The following values are all machine-learning estimates of the named functional's results, rather than calculations or measurements. Some random noise has been added.

The table lists the ML-predicted hybrid DFT (HSE06) binding energy of the complex for neutral pair from neutral constituents (positive means attraction) for substitutional S adjacent to substitutional F in diamond cubic Si (Fd-3m) as 2.6 eV.
The predicted bulk-to-interface transfer energy (dopant energy at the best interface site minus that in the semiconductor) for the chlorine interstitial where BaGe meets Si (001) (remark: an idealized interface), using ML-predicted DFT (r2SCAN), is about -5.8 eV.
We report the ML-predicted hybrid DFT (HSE06) binding energy (neutral defects, positive = bound) for P on O's site next to interstitial Na in monoclinic ZrO2 (P21/c) as 2.4 eV.
At the ML-predicted hybrid DFT (HSE06) level, the binding energy of the complex (neutral defects, energy released on pairing) for Taᵢ–Hfᵢ in Si (silicon) is 1.52 eV.
The ML-predicted hybrid DFT (HSE06) prediction for the pairing energy (neutral pair from neutral constituents, energy cost of separating the pair) of a complex of a Te dopant on an O site and an interstitial Cr atom in ferroelectric orthorhombic HfO2 is about 0.74 eV.
For Cr in an interstitial position adjacent to a Ga-for-Ge substitution in zinc blende Si0.5Ge0.5 (F-43m, alloy in an ordered configuration), the ML-predicted hybrid DFT (HSE06) binding energy (positive if they attract) (between neutral defects) is 1.5 eV.
The short answer is that the ML-predicted DFT (r2SCAN) work of separation (relaxed separated slabs minus the joined interface, per unit area, with the impurity on its preferred side) for Ga (010)/WSi-terminated W$_5$Si$_3$ (110) with phosphorus at 4.0 atoms per nm² between film and substrate (remark: not checked against measurements) is 1.34 J/m2.
In the case of TiAl (101)/La$_2$SiO$_5$ ($\bar{1}$01) with 11.7 atoms/nm² of boron between film and substrate (remark: this method failed a lab check: a work of adhesion's change between two substrates), the interfacial work of separation from ML-predicted r²SCAN+rVV10 is 1.02 J/m2.
At the ML-predicted DFT (r2SCAN) level, the segregation energy per dopant atom for a single selenium atom replacing Si at the interface that Si (111) forms with Yb$_3$Ge$_5$ (remark: an idealized interface) is -1.77 eV.
For a F_i-Al_i pair in corundum (alumina), we find the ML-predicted hybrid DFT (HSE06) binding energy Eb (positive if bound) for neutral pair from neutral constituents to be 6.6 eV.
When Ru$_2$Si on Ge (110) with bismuth on a host lattice site at the interface (remark: an idealized interface) is treated with ML-predicted DFT (r2SCAN), the segregation energy (best interface site versus semiconductor bulk, negative values favour pile-up) is -1.1 eV.
The entry for a layer of Au (111) on a substrate of SrO (001) with sulfur at an areal density of 8.3 nm^-2 sandwiched between them (remark: not checked against measurements) records the ML-predicted DFT (r2SCAN) work of separation (relaxed, with the impurity staying on whichever surface gives the lower energy) as 0.5 J/m2.
For reference, the ML-predicted DFT (r2SCAN) impurity-modified work of separation for a layer of Pd (001) on a substrate of NbN (001) with chlorine at an areal density of 7.2 nm^-2 sandwiched between them (remark: not checked against measurements) is 0.51 J/m2.
Entry for Bi on O's site next to interstitial S in HfZrO4 (Pc, an ordered alloy): ML-predicted hybrid DFT (HSE06) E<sub>b</sub> for neutral defects (positive if bound) = 1.22 eV.
What does ML-predicted hybrid DFT (HSE06) give for the association energy (neutral pair from neutral constituents, positive means attraction) of a complex of Bi at the Ga position and a Cl interstitial in wurtzite gallium nitride (P6$_3$mc)? 2.4 eV.
System: an interface holding boron at a coverage of 0.58 ML between Cr (110) and Si$_2$N$_2$O (110) (remark: this method failed its lab check); functional: ML-predicted r²SCAN+rVV10; relaxed separation energy per unit area: 2.29 J/m2.
Evaluating the binding energy (positive if they attract) (between neutral defects) for substitutional Ru on the Sn site neighboring substitutional H on the O site in α-SnO with ML-predicted hybrid DFT (HSE06) gives about 1.5 eV.
